Learned estimates of DFT results for real and hypothetical materials (not first-principles results):

At the ML-r²SCAN level, monoclinic Mg8BeZn17S26 (#6) shows a hole mass of 1.3 mₑ.
According to ML-r2SCAN+U, monoclinic CrSi2O6 (#12) has a hole mass of 3 mₑ.